Properties predicted by machine learning for possibly hypothetical materials (not simulated directly).

[ML-r2SCAN+U] SrEr2(RuO4)2 in P2_1/c, #14: stiffness coefficient c44 = 73 GPa
[ML-r2SCAN+U] Mn10Co7PdF50 in I4/m, #87: stiffness coefficient c44 = 30 GPa
[ML-r2SCAN+U] La2V3Hg2Bi2O12 in I4mm, #107: stiffness coefficient c44 = 34 GPa
[ML-r2SCAN meta-GGA] NaZn13-type LaCu13: stiffness coefficient c44 = 43 GPa